Machine-learning estimates, not calculations

Calculations on Im-3m K(110) on Pm-3m Ba3SnO(110) with ML-r2SCAN+rVV10 yield a work of separation W_sep of 0.42 J/m2.